Crystal; Space group; System; Method; Remark; Result
monolayer ZrNCl on Pb(110); -; -; ML-r2SCAN+rVV10 with HSE06 band edges; this method failed a lab check; Φ_Bn 0.1 eV
hexagonal Bi3CoWO6S3; P63/m; -; ML-r²SCAN; -; electron effective mass 1.2 m_0
crystalline HfC on amorphous Al2O3 with 4.5 O/nm² between them; -; -; ML-r²SCAN; "a learned potential made the glass; this method failed a lab check"; EWF 3.6 eV
zinc-blende CaTe; -; Cr_Ca; ML-HSE; further charges may be stable; (0/−1) CTL above the VBM 2.4 eV
monoclinic CuTiTaO5; P21/c; (0 1 1) face, from the bulk band edges; ML-r²SCAN; -; valence band maximum below the vacuum level 5.8 eV
NbCr2 on a silicon(110) substrate, with Ir segregation; -; -; ML-r2SCAN with HSE06 band edges; this method failed a lab check; Φ_Bn 0.6 eV
1L-GaSe in contact with Ta2Se; -; -; ML-r2SCAN+rVV10; -; unrelaxed work of adhesion 0.3 J/m^2
Y3Ga5O12; Ia-3d; interstitial O; ML-r2SCAN with HSE06 band edges; further charges may be stable; (+1/0) CTL above the VBM 1.2 eV